Machine-learning estimates, not calculations

{"formula": "monoclinic HfO2", "sg": "P21/c", "case": "Se at an O site next to interstitial Fe", "xc": "surrogate HSE06", "binding energy for all-neutral constituents [eV]": 0.45}
{"formula": "CuAu-I ordered InGaAs2", "case": "C_As substitutional defect next to the W-on-Ga substitution, an ordered alloy", "xc": "ML-estimated HSE06", "charge-conserving binding energy for C_As(-1) + W_Ga(+1) → C_As–W_Ga(0) [eV]": 0.44}
{"formula": "rutile SnO2", "case": "complex of a C_O substitution and a vacant oxygen site", "xc": "surrogate HSE06", "binding energy (positive if they attract) (C_O(+4) + v_O(+2) → C_O–v_O(+6)) [eV]": -1.38}
{"formula": "HfZrO4", "sg": "Pc", "case": "Na on Zr's site next to interstitial Li, an ordered alloy", "xc": "ML-estimated HSE06", "binding energy (positive if they attract) (between neutral defects) [eV]": 5.07}